Fm-3m Co(111) on Pna21 BeSiN2(010) by ML-r²SCAN+rVV10 with HSE06 band edges (remark: this method failed a lab check) → barrier height Φ$_{Bn}$ 3.50 eV
LaOF (R-3m), (10-11) surface, from the bulk band edges by ML-DFT (r2SCAN) → ionization energy 6.28 eV
Cd3SeO2 (Fdd2) by ML-r²SCAN+rVV10 → CBM effective mass 0.093 mₑ
AlP$_3$O$_9$ (P2$_1$/c, No. 14) by ML-DFT (r2SCAN) → ε$_∞$ 2.39